Compound; Space group; Case; Theory; Remark; Result
tetragonal ordered ZnGe0.5Si0.5N2; I-4, no. 82; V_{Si} center; ML-HSE; further charges may be stable; charge-state transition level (+/0) referenced to the VBM 2.09 eV
triclinic Ba5Cd2OSrTe7; P-1, no. 2; Ba diffusion via vacancies, ion charge: 2, path: the easiest; ML-r2SCAN on a learned potential's paths; -; migration energy 1.06 eV
La3Ir7Cu2; R-3m; -; ML-r²SCAN; -; estimated band gap 0.00 eV
Mg6In5Ge; P2/m; -; ML-r²SCAN; -; K0 48.1 GPa
ZnHF; C2/m; (20-1) surface, from the bulk band edges; ML-r²SCAN; -; IP 7.10 eV
a-Nb2O5–Al2O3–SiO2 (65.2 mol% Nb2O5, 13.4 mol% Al2O3, 21.4 mol% SiO2); -; -; ML-r²SCAN; a learned potential made the glass; low-frequency dielectric constant 16.2
NaGeTe2; P-1; -; ML-r2SCAN+rVV10; -; E_f -0.50 eV/atom
GdAl3(BO3)4; R32; -; ML-r²SCAN; without LO-TO splitting; highest-frequency Γ mode without LO–TO splitting 1364 cm^-1